Estimated by a model fitted to DFT

[surrogate HSE06] C (Fd-3m), arsenic substituting for carbon paired with an extra, interstitial chlorine atom (remark: shallow levels aren't counted): +1/0 ionization level above the VBM = 2.87 eV
[surrogate HSE06] rutile SnO2 (P42/mnm), F on the O site next to a Be_i interstitial (remark: shallow levels aren't counted): +3/+1 ionization level above the VBM = 2.63 eV
[surrogate HSE06] monoclinic HfO2, P on O's site next to interstitial O (remark: shallow levels aren't counted): energy of the -1/-3 transition above the valence band top = 3.53 eV
[estimated HSE06] monoclinic ZrO2, nearest-neighbor pair of titanium in place of one zirconium atom and sulfur in place of one oxygen atom (remark: shallow levels aren't counted): energy of the 0/-1 transition above the valence band top = 3.76 eV
[ML-predicted HSE06] α-Al2O3 (R-3c), Sn_Al-W_Al complex (remark: shallow levels aren't counted): -3/-4 ionization level above the VBM = 8 eV
[surrogate HSE06] Si-I, substitutional Ga on the Si sublattice beside Ag replacing a Si atom (remark: shallow levels aren't counted): energy of the 0/-1 transition above the valence band top = 0.66 eV
[ML-predicted HSE06] hexagonal La2O3, Mn on the La sublattice with one Ni atom in an interstitial position as its nearest neighbour (remark: shallow levels aren't counted): energy of the +2/+1 transition above the valence band top = 2.14 eV
[ML-estimated HSE06] cubic Y2O3 (Ia-3), single La atom replacing Y as a nearest neighbour of F at an interstitial site (remark: shallow levels aren't counted): ε(+1/0) referenced to the valence band edge = 0.71 eV
[surrogate HSE06] 4H-SiC, nearest-neighbour pair of one Ga atom in place of a host Si atom and Mo occupying one Si site (remark: shallow levels aren't counted): (0/-1) level measured from the valence band maximum = 2.06 eV
[surrogate HSE06] β-Si3N4, Ti atom occupying a Si site paired with an extra, interstitial K atom (remark: shallow levels aren't counted): ε(-1/-2) − E_V = 5.76 eV
[estimated HSE06] zinc-blende SiGe (F-43m), nearest-neighbour pair of Au on the Si sublattice and N substituting for Si, an ordered alloy (remark: shallow levels aren't counted): transition level above valence band (-1/-2) = 0.92 eV
[estimated hybrid DFT (HSE06)] wurtzite GaN (P63mc), Zn on Ga's site next to interstitial vanadium (V, which isn't a vacancy) (remark: shallow levels aren't counted): (2+/+) defect level above the top of the valence band = 1.89 eV